{"formula": "YLuMnO4", "sg": "P1", "xc": "ML-hybrid DFT (HSE06)", "estimated band gap [eV]": 3.47}
{"formula": "C14H10N6S4Zn", "sg": "P21212", "xc": "ML-hybrid DFT (HSE06)", "estimated band gap [eV]": 3.23}
{"formula": "Al2CaSe3Te", "sg": "P1", "xc": "ML-hybrid DFT (HSE06)", "estimated band gap [eV]": 3.41}
{"formula": "Cu2InScSeS3", "sg": "P1", "xc": "an ML model of an optimally tuned hybrid with spin-orbit coupling", "estimated band gap [eV]": 2.20}
{"formula": "cubic B7ClO13Zn3 boracite", "xc": "ML-hybrid DFT (HSE06)", "estimated band gap [eV]": 6.84}
{"formula": "At4Mg7O19", "sg": "C2/m", "xc": "ML-hybrid DFT (HSE06)", "estimated band gap [eV]": 1.87}
{"formula": "Ag3FeSe8Te2", "sg": "C2/m", "xc": "ML-hybrid DFT (HSE06)", "estimated band gap [eV]": 0.00}
{"formula": "In27NP26", "sg": "P1", "xc": "ML-hybrid DFT (HSE06)", "estimated band gap [eV]": 1.12}
{"formula": "AuC2Nb4S", "sg": "P-6m2", "xc": "ML-hybrid DFT (HSE06)", "estimated band gap [eV]": 0.00}
{"formula": "F4Pr2Se", "sg": "R-3m", "xc": "ML-hybrid DFT (HSE06)", "remark": "4f levels left out", "estimated band gap [eV]": 4.31}
{"formula": "Bi3O14SbTe4", "sg": "P1", "xc": "ML-hybrid DFT (HSE06)", "estimated band gap [eV]": 3.69}
{"formula": "OPbSeY", "sg": "C2/m", "xc": "ML-hybrid DFT (HSE06)", "estimated band gap [eV]": 0.00}
{"formula": "AsCr3Ir2O10", "sg": "R-3m", "xc": "ML-hybrid DFT (HSE06)", "estimated band gap [eV]": 0.16}
{"formula": "Ag3S2Y", "sg": "C2/m", "xc": "ML-hybrid DFT (HSE06)", "estimated band gap [eV]": 0.22}
{"formula": "CsF6Mo", "sg": "Immm", "xc": "ML-hybrid DFT (HSE06)", "estimated band gap [eV]": 2.23}
{"formula": "La2Mn2O7", "sg": "Fd-3m", "xc": "ML-hybrid DFT (HSE06)", "estimated band gap [eV]": 2.15}